Note: every value here is a machine-learned estimate of the named method's result; none was calculated or measured. Some random noise has been added.

Question: For a layer of rhodium(001) on a substrate of lanthanum scandate (100) with oxygen at a coverage of 2/3 ML sandwiched between them (remark: not checked against measurements), what is the interfacial work of separation in ML-DFT (r2SCAN)? Answer: 1.4 J m-2.
For a system consisting of the strontium(001)/lanthanum scandate (100) junction incorporating 12.4 atoms of chromium per square nanometre (remark: this method failed a lab check: a work of adhesion's change between two substrates), the ML-r2SCAN+rVV10 work of separation (relaxed, with the impurity staying on whichever surface gives the lower energy) is 1.4 J m-2.
Result for the molybdenum(110)/sodium chloride (110) junction incorporating chlorine at 0.95 monolayer coverage (remark: not checked against measurements), ML-DFT (r2SCAN) level, work of separation after relaxation: 0.3 J m-2.
The value we adopt for the ML-r2SCAN+rVV10 relaxed film-substrate work of separation of the Al3Sc(111)/tantalum hemicarbide (01-11) junction incorporating oxygen at an areal density of 2.9 nm^-2 (remark: this method has passed no lab check, and failed one on pairs that react) is 2.4 J m-2.
For the work of separation (relaxed separated slabs minus the joined interface, per unit area, with the impurity on its preferred side) of a layer of nickel monoaluminide (110) on a substrate of yttrium oxyfluoride (0001) with 5.0 atoms of fluorine per square nanometre sandwiched between them (remark: this method failed a lab check: a work of adhesion's change between two substrates), ML-r2SCAN+rVV10 yields 0.71 J m-2.
The interfacial work of separation that ML-r2SCAN+rVV10 assigns to a layer of titanium nitride (001) on a substrate of La-ended lanthanum oxyorthosilicate (010) with 5.7e14 atoms/cm² of nitrogen sandwiched between them (remark: this method failed a lab check: a work of adhesion's change between two substrates) is about 1.3 J m-2.
[ML-r2SCAN+rVV10] The work of adhesion (energy per area to part the interface into relaxed surfaces, leaving the impurity where the energy is lower) for gold(111) on tin dioxide (101) with 1.1e15 hydrogen atoms per square centimetre between them (remark: this method failed a lab check: a work of adhesion's change between two substrates) is 0.7 J m-2.
With the ML-r2SCAN+rVV10 functional, the film-substrate work of separation (including relaxation, with the impurity remaining on the surface where it is more stable) for cobalt(0001) on yttrium orthosilicate (001) with a sheet density of 4.1e14 boron atoms per cm² trapped beneath the film (remark: this method failed a lab check: a work of adhesion's change between two substrates) works out to 1.3 J m-2.
Entry for palladium(001) deposited over 13.0 atoms/nm² of chlorine on yttrium tantalate (010) (remark: not checked against measurements): ML-DFT (r2SCAN) work of separation after relaxation = 0.2 J m-2.
We consider tantalum(110)/YLF(101) with 1.2e15 boron atoms per square centimetre between film and substrate (remark: this method failed a lab check: a work of adhesion's change between two substrates), for which the ML-r2SCAN+rVV10 relaxed work of separation is about 0.5 J m-2.
According to ML-r2SCAN+rVV10, the relaxed work of adhesion for polar orthorhombic hafnia-type hafnium oxide (210) covered first with oxygen at an areal density of 2.6 nm^-2 and then with yttrium(0001) (remark: this method failed a lab check: a work of adhesion's change between two substrates) equals 2.5 J m-2.
The ML-r2SCAN+rVV10 prediction for the relaxed work of adhesion of a film of palladium(001) on ruthenium dioxide (110) with oxygen at 7.1 atoms per nm² at the interface (remark: this method has passed no lab check, and failed one on pairs that react) is 2.24 J m-2.
We report the ML-DFT (r2SCAN) relaxed separation energy per unit area for cobalt(0001) deposited over 12.5 atoms/nm² of hydrogen on tantalum pentoxide (100) (remark: not checked against measurements) as 0.2 J m-2.
Estimated work of separation (relaxed separated slabs minus the joined interface, per unit area, with the impurity on its preferred side) for an interface holding fluorine at 0.56 monolayer coverage between lead(001) and Si-ended trimolybdenum silicide (110) (remark: not checked against measurements) (ML-DFT (r2SCAN)): 0.5 J m-2.
The interfacial work of separation (both surfaces relaxed, impurity retained by the one that binds it more strongly) for barium sulfate (100) covered first with manganese at 0.58 monolayer coverage and then with ruthenium(0001) (remark: this method failed a lab check: a work of adhesion's change between two substrates), according to ML-r2SCAN+rVV10, is 1.1 J m-2.
